Estimates, from a fitted model

For each compound: ML-estimated refraction index; ML-estimated thermal expansion coefficient [ppm/°C]; ML-estimated Young's modulus [GPa]; ML-estimated Vickers hardness [GPa]; ML-estimated heat conductivity [W/(cm K)]
MgH4Hg2(FO2)2 is 1.7, 17.5, 57, 2.28, 0.0133
Rb2Ni2S3O12 is 1.6, 17.2, 72, 4.35, 0.0276